Task: estimate the ML-r2SCAN with HSE06 band edges result for tellurium substituting for tungsten (Te(W)) in Sc2WN4 (Fd-3m) (remark: further charges may be stable).
Answer: transition level ε(+1/0) measured from the VBM 0.89 eV

Q: What does ML-PBE0 give for carbon substituting for tin (C(Sn)) in HfSnO4 (I41/amd) (remark: further charges may be stable)?
A: The transition level ε(+1/0) measured from the VBM is 1.59 eV.

Q: What does ML-r2SCAN with HSE06 band edges give for strontium substituting for silver (Sr(Ag)) in AgAlO2 (P63/mmc) (remark: further charges may be stable)?
A: The transition level ε(+1/0) measured from the VBM is 2.75 eV.

Q: What does ML-HSE give for H on P's site in Sb(PO4)(OH) (P-1) (remark: further charges may be stable)?
A: The transition level ε(+1/0) measured from the VBM is 1.36 eV.

Q: What does ML-HSE give for a native calcium interstitial (Ca(i)) in CaMg2Bi2 (P-3m1) (remark: further charges may be stable)?
A: The transition level ε(+1/0) measured from the VBM is 1.08 eV.

Task: estimate the ML-r2SCAN+rVV10 with HSE06 band edges result for O on Cl's site in BeCl2 (Ibam) (remark: further charges may be stable).
Answer: transition level ε(+1/0) measured from the VBM 1.20 eV

Q: What does ML-DD-RSH-CAM give for europium substituting for platinum (Eu(Pt)) in Ta2Pt3Se8 (Pbam) (remark: further charges may be stable)?
A: The transition level ε(+1/0) measured from the VBM is 0.73 eV.

Task: estimate the ML-HSE result for a sulfur-site vacancy (V(S)) in Bi7Ga16PS32 (I4) (remark: further charges may be stable).
Answer: transition level ε(+1/0) measured from the VBM 1.46 eV

Task: estimate the ML-DD-RSH-CAM result for N on O's site in Rb2CdO2 (C2/c) (remark: further charges may be stable).
Answer: transition level ε(+1/0) measured from the VBM 1.94 eV

Task: estimate the ML-DD-RSH-CAM result for an aluminum-on-calcium antisite defect (Al(Ca)) in CaAl4S7 (Pmn21) (remark: further charges may be stable).
Answer: transition level ε(+1/0) measured from the VBM 2.80 eV

Q: What does ML-HSE give for In on S's site in BS2 (P21/c) (remark: further charges may be stable)?
A: The transition level ε(+1/0) measured from the VBM is 1.22 eV.

Q: What does ML-HSE give for tantalum substituting for titanium (Ta(Ti)) in TiO2 (I41/amd) (remark: further charges may be stable)?
A: The transition level ε(+1/0) measured from the VBM is 3.66 eV.